Surrogate-model predictions

| compound | symmetry | system | functional | result |
|---|---|---|---|---|
| β-Ga2O3 | - | nearest-neighbour pair of the Sr-on-Ga substitution and the Ti-on-Ga substitution | estimated HSE06 | reaction energy gain for Sr_Ga(0) + Ti_Ga(+1) → Sr_Ga–Ti_Ga(+1) 0.39 eV |
| 3C-SiC | - | substitutional Mo on the C site adjacent to one Cl atom in place of a host Si atom | estimated HSE06 | binding energy (positive if they attract) (Cl_Si(0) + Mo_C(0) → Cl_Si–Mo_C(0)) 2.52 eV |
| monoclinic HfO2 | - | 1NN complex of Ta at a site normally held by Hf with As occupying one Hf site | ML-predicted HSE06 | binding energy in the neutral charge state 1.9 eV |
| diamond cubic Si | Fd-3m | As-on-Si substitution directly beside substitutional Ge on the Si site | estimated HSE06 | charge-conserving binding energy for As_Si(+1) + Ge_Si(0) → As_Si–Ge_Si(+1) -0.01 eV |
| theta-Al2O3 | C2/m | interstitial Co next to interstitial Li | estimated HSE06 | binding energy for E_F pinned at the valence band's top -0.99 eV |
| litharge-type SnO | - | first-neighbour pair formed by interstitial F and the Na_Sn substitutional defect | ML-estimated HSE06 | binding energy (positive if they attract) (between neutral defects) 0.96 eV |
| diamond-cubic Ge | Fd-3m | Cr_i defect and the Si_Ge substitutional defect on neighbouring sites | ML-estimated HSE06 | binding energy at E_F = the valence band's top 0.02 eV |
| wurtzite AlN | P63mc | Ba on Al's site next to Ti on Al's site | ML-estimated HSE06 | binding energy of the complex formed via Ba_Al(+1) + Ti_Al(+1) → Ba_Al–Ti_Al(+2) 0.11 eV |
| zinc-blende GaAs | - | nearest-neighbor pair of tellurium at an arsenic site and a Fe_Ga substitution | ML-predicted HSE06 | binding energy (positive if they attract) (between neutral defects) 1.44 eV |